Estimates, from a fitted model

For each compound: ML-estimated linear thermal expansion coefficient [10⁻⁶/K]; ML-estimated enthalpy of formation ΔH_f [eV/atom]
orthorhombic CCo (Pnma) | 8.9 0.12
Co$_2$Se | 16.4 -0.17
Ag$_2$TeF$_5$ | 26.9 -1.6
Lu$_6$SeO$_{12}$ | 9.4 -3.3
KCeO2 | 14.4 -3.0
hexagonal Mg$_{0.06}$Cd$_{0.94}$ (P6$_3$/mmc) | 29.6 -0.02
Mg$_{0.5}$I$_{0.5}$ | 34.2 -1.0
ZnPbSe2O6 | 19.0 -1.2
Ga$_{0.04}$Ni$_{0.96}$ | 13.3 -0.04
Cr$_{0.75}$Ga$_{2.25}$BO$_6$ | 7.2 -2.4
Cu2In0.01Ge0.99Se3 | 9.3 -0.29
orthorhombic ClBr (Cmc2$_1$) | 50.0 -0.11
monoclinic AlNa$_3$O$_3$ (P2$_1$/c) | 18.2 -2.4
Gd$_5$O$_{10}$Se$_2$Br$_3$ | 15.0 -2.8
Na$_{0.94}$Ti$_{0.36}$Ni$_{0.64}$O$_2$ | 12.4 -2.1
Ti$_6$Si$_2$Cl | 11.0 -0.8